Output of a DFT surrogate for real and hypothetical materials (not simulated directly):

ML-DFT (r2SCAN) predicts that CaTiCuCO6 [P-3c1] has a lower limit of lattice thermal conductivity of 1.52 W m⁻¹ K⁻¹.

ML-r2SCAN+U predicts that CuSc₂GaO₆ (copper scandium gallium oxide) [C2/m, no. 12] has a lower limit of lattice thermal conductivity of 1.75 W m⁻¹ K⁻¹.

ML-DFT (r2SCAN) predicts that YNb₂Ru₅B₂ (yttrium niobium ruthenium boride) [Cmmm, no. 65] (remark: probably metallic, and in good metals electrons carry most of the heat) has a lower limit of lattice thermal conductivity of 1.32 W m⁻¹ K⁻¹.

ML-DFT (r2SCAN) gives Mg4CuGa [I422] (remark: probably metallic, and in good metals electrons carry most of the heat) a lower limit of lattice thermal conductivity of 0.761 W m⁻¹ K⁻¹.

ML-DFT (r2SCAN) gives PtZn₂₀TaBa₂Rb₂ [P2/c, no. 13] (remark: probably metallic, and in good metals electrons carry most of the heat) a lower limit of lattice thermal conductivity of 0.497 W m⁻¹ K⁻¹.

ML-DFT (r2SCAN) gives Zr₆SiSn [Amm2, no. 38] (remark: probably metallic, and in good metals electrons carry most of the heat) a lower limit of lattice thermal conductivity of 0.758 W m⁻¹ K⁻¹.

ML-DFT (r2SCAN) gives Ag₂Re₂O₇ (silver rhenium oxide) [C2/m, no. 12] a lower limit of lattice thermal conductivity of 0.525 W m⁻¹ K⁻¹.

ML-DFT (r2SCAN) gives ZnZrWO₆ (zinc zirconium tungsten oxide) [Pbcn, no. 60] a lower limit of lattice thermal conductivity of 1.30 W m⁻¹ K⁻¹.